* Mg (0001) bonded to Zr-terminated SrZrO3 (101) (orthorhombic perovskite type): ML-r²SCAN+rVV10 with HSE06 band edges E_c − E_F at the interface 1.02 eV
* Zn (0001) bonded to WO3 (001) (monoclinic tungsten trioxide type): ML-r²SCAN+rVV10 with HSE06 band edges E_c − E_F at the interface 0.33 eV
* CuAu (101) bonded to PbF2 (110) (fluorite type): ML-r²SCAN+rVV10 with HSE06 band edges E_c − E_F at the interface 2.61 eV
* Ce (001) bonded to MgF2 (101) (rutile type): ML-r²SCAN+rVV10 with HSE06 band edges E_c − E_F at the interface 2.02 eV
* Ca (001) bonded to LaGaO3 (010) (orthorhombic perovskite type): ML-r²SCAN+rVV10 with HSE06 band edges E_c − E_F at the interface 1.69 eV
* AgMg (110) bonded to TiO2-terminated SrTiO3 (001) (cubic perovskite type): ML-r²SCAN+rVV10 with HSE06 band edges E_c − E_F at the interface 0.06 eV
* Au(001) on Nb2O5(100) (B-type pentoxide structure): ML-r²SCAN+rVV10 with HSE06 band edges E_c − E_F at the interface 0.42 eV
* Pb (111) bonded to LiAlO2 (100) (γ-LiAlO2 type): ML-r²SCAN+rVV10 with HSE06 band edges E_c − E_F at the interface 2.32 eV
* Pb (111) bonded to CeO2 (111) (fluorite type): ML-r²SCAN+rVV10 with HSE06 band edges E_c − E_F at the interface 0.84 eV
* Cu3Au (111) bonded to CaSnO3 (001) (orthorhombic perovskite type): ML-r²SCAN+rVV10 with HSE06 band edges E_c − E_F at the interface 0.95 eV
* Ni (111) bonded to Mg-terminated KMgF3 (001) (cubic perovskite type): ML-r²SCAN+rVV10 with HSE06 band edges E_c − E_F at the interface 4.71 eV
* Au (111) bonded to KCl (001) (rock salt type): ML-r²SCAN+rVV10 with HSE06 band edges E_c − E_F at the interface 3.75 eV
* Hf (0001) bonded to ZrO2-terminated BaZrO3 (001) (cubic perovskite type): ML-r²SCAN+rVV10 with HSE06 band edges E_c − E_F at the interface 0.65 eV
* Tl (0001) bonded to BaSO4 (001) (baryte type): ML-r²SCAN+rVV10 with HSE06 band edges E_c − E_F at the interface 3.57 eV
* Mg (0001) bonded to Bi2O3 (−101) (bismite type): ML-r²SCAN+rVV10 with HSE06 band edges E_c − E_F at the interface 0.89 eV
* Pb(001) on In2O3(0001) (corundum structure): ML-r²SCAN+rVV10 with HSE06 band edges E_c − E_F at the interface -0.38 eV